A fitted model's guesses for known or invented materials

Calculations on tetragonal Nb2Mn2Ir2GaIn (#115) with ML-r2SCAN yield a shear modulus of 55 GPa.
Calculations on orthorhombic KAgTe (#51) with ML-r2SCAN and r2SCAN+rVV10 yield a static dielectric constant of 9.3.